## LaSbTe3 (40-1) [C2/m, monoclinic]
ML-r2SCAN+rVV10 results
valence band maximum below the vacuum level: 5.10 eV